Predictions of a model fitted to DFT for materials that may not exist (not calculations)

Task: estimate the ML-r2SCAN+rVV10 with HSE06 band edges result for ThO<sub>2</sub>(110) [Fm-3m]/ZnAl<sub>2</sub>Se<sub>4</sub>(100) [I-4].
Answer: E<sub>v</sub>(ThO<sub>2</sub>) - E<sub>v</sub>(ZnAl<sub>2</sub>Se<sub>4</sub>) 1.35 eV

Task: estimate the ML model of a dielectric-dependent hybrid with spin–orbit coupling result for LaYO3/BiIn0.5Y0.5O3 on KNbO3(001) (remark: this method failed a lab check).
Answer: E<sub>c</sub>(BiIn<sub>0.5</sub>Y<sub>0.5</sub>O<sub>3</sub>) - E<sub>c</sub>(LaYO<sub>3</sub>) -2.29 eV

Task: estimate the ML-r2SCAN+rVV10 result for a-SiO<sub>2</sub>-Al<sub>2</sub>O<sub>3</sub>-GeO<sub>2</sub> (molar ratio 89.4:6.4:4.3) (remark: a learned potential made the glass).
Answer: mass per unit volume 2.32 g cm⁻³

Q: What does ML-r2SCAN+rVV10 give for P63/mmc Ti3Al(10-10) on R3m InSe(0001) (remark: this method failed a lab check)?
A: The interfacial work of separation is 1.99 J/m^2.

Task: estimate the ML-r2SCAN result for LiBW2O8 in P-1.
Answer: shear modulus of elasticity 48.2 GPa

Q: What does an ML model of a dielectric-dependent hybrid with spin–orbit coupling give for the interface of β-In<sub>0.5</sub>Al<sub>0.5</sub>GaO<sub>3</sub> with β-Ga<sub>1.25</sub>Al<sub>0.75</sub>O<sub>3</sub>, (010) orientation, at the in-plane lattice constant of β-Al<sub>1.25</sub>In<sub>0.5</sub>Ga<sub>0.25</sub>O<sub>3</sub> (remark: this method failed a lab check)?
A: The E<sub>v</sub>(β-Al<sub>0.5</sub>In<sub>0.5</sub>GaO<sub>3</sub>) - E<sub>v</sub>(β-Al<sub>0.75</sub>Ga<sub>1.25</sub>O<sub>3</sub>) is 0.17 eV.

Task: estimate the ML-r2SCAN result for the Ti_Si–Si_Ti double antisite in orthorhombic La<sub>3</sub>Ti<sub>4</sub>Si<sub>12</sub> in Cmce, #64 (charge: 0).
Answer: site-exchange energy for two neighboring atoms 1.99 eV

Q: What does ML-r2SCAN give for the (100) surface plane of tetragonal ScPtC<sub>2</sub> in P4/nmm, #129?
A: The work function Φ is 4.10 eV.

Task: estimate the ML-r2SCAN+rVV10 result for Cd(0001) in contact with Ta-terminated aluminium diboride-structured TaB<sub>2</sub>(0001) (remark: this method failed a lab check).
Answer: interfacial work of separation 2.90 J/m^2

Task: estimate the ML-HSE06 result for orthorhombic AcNbO<sub>4</sub> in Cmcm, #63.
Answer: predicted bandgap energy 4.26 eV

Q: What does ML-r2SCAN+rVV10 give for monolayer MoSi<sub>2</sub>N<sub>4</sub> contacted by PdTe<sub>2</sub>?
A: The W<sub>ad</sub> (unrelaxed) is 0.27 J/m^2.

Task: estimate the ML-r2SCAN+U and HSE06 result for tetragonal BaGaCuFeO<sub>5</sub> in P4mm, #99.
Answer: electronic part of the relative permittivity (ε<sub>el</sub>) 4.31